Within ML-DFT (r2SCAN), H3C5NO (space group Pm) is found to have a static relative permittivity of 4.16. Sr3Tl5 (space group Cmcm) was studied in ML-r2SCAN+rVV10, where its modulus of rigidity equals 16.8 GPa. The (100) facet of BaMgSe2 (space group Cmcm) was studied in ML-r2SCAN+rVV10, where its ionisation energy equals 5.09 eV. Within ML-r2SCAN+rVV10 with HSE06 band edges, Fd-3m C(110) on P63/m SmBr3(10-10) (remark: 4f levels left out) is found to have a VBO (C relative to SmBr3) of 0.73 eV.